Estimates, from a fitted model

Columns: ML-estimated melting point [K]; ML-estimated Debye temperature θ_D [K]; ML-estimated formation enthalpy [eV per atom]; ML-estimated thermal conductivity [W/(m K)]; ML-estimated bulk modulus K [GPa]
Mn3Ga2S2 1100 310 -0.60 3.19 64
LiSi2 1100 560 -0.12 12.3 64
Li2GeCdTe4 880 180 -0.57 1.65 30.0
Sb₀.₆Lu₀.₄SI 920 150 -0.90 0.69 22.1
ordered Mg₀.₄Zn₀.₆S 1700 340 -1.30 5.2 68
IF₃ 350 170 -1.33 1.14 13.5
KPr2Br7 900 160 -2.25 0.494 22.3
SnBrN 970 220 -0.34 6.8 35.4
CeGa3 1500 280 -0.59 15.5 81
HfTa₂ 2600 190 -0.05 18.7 147
Sn4P1.85As0.8 760 240 -0.14 16.4 49.9
Zr₇P₄ 2400 360 -1.31 6.2 140
CdSnSb2 680 200 -0.05 3.41 47.9
Zn7Si3 880 390 -0.02 12.0 77
P₂S₃ 580 230 -0.25 2.91 13.7
Na₀.₂Li₀.₈ClO₃ 520 350 -0.78 1.51 27.9
Rb₂PtCl₄ 780 150 -1.58 0.91 13.4
Fm-3m Li₀.₈₂Cs₀.₁₈Cl 820 280 -2.16 1.21 24.4
Co3Ga4 1200 410 -0.28 16.6 155
Ta₅Cd₂ 1900 240 0.06 19.4 161
Zr₀.₉₄Hf₀.₀₆C₀.₉₄ 3600 690 -1.07 29.6 223
HoBe₂ 1600 400 -0.14 22.7 83
EuCrS₄ 1400 280 -1.28 2.20 52
CdIrMoO₆ 1300 340 -1.45 3.39 131
PdBr₄ 420 130 -0.26 1.69 14.6
K₃CrF₆ 1200 340 -3.09 1.56 39.3
Ga₁.₇Cu₀.₃Se₂.₁ 1200 240 -0.73 2.69 50
In₀.₀₅Ga₀.₉₅Te 1000 180 -0.51 4.06 30.0
Pr26Ru8Ge9 1200 190 -0.59 0.89 57
Ti₀.₈Mn₂.₂ 1600 440 -0.25 11.4 124
NaLiCdO2 1300 410 -1.62 4.23 71
La₀.₉₉₈Sm₀.₀₀₂ 1200 140 -0.02 12.2 27.5